Surrogate-model predictions

| compound | method | interface separation energy [J m-2] |
|---|---|---|
| fcc Ag (111) deposited on cubic SrHg (111) | ML-estimated r²SCAN+rVV10 | 1.6 |
| orthorhombic K2PtS2 (011) deposited on cubic GaSb (110) | ML-estimated r²SCAN+rVV10 | 0.3 |